Surrogate-model predictions

1. theta-alumina (C2/m, #12), S_O-P_Al associate: surrogate HSE (remark: shallow levels aren't counted) E_c − ε(+2/0) 2.34 eV